Estimated by a model fitted to DFT

Ba in place of one Hf atom paired with Sr in place of one Hf atom in monoclinic HfO2 was studied in ML-HSE06, where its pair binding energy at total charge -4 equals -0.38 eV.